A fitted model's guesses (not simulated directly)

When Tl4Hf5O12(10-11) [P-3m1, #164] is calculated with ML-r2SCAN, the ionization energy is 5.40 eV.
When Tl2Hf5O11(100) [P2_1/m, #11] is calculated with ML-r2SCAN+U, the ionization energy is 5.91 eV.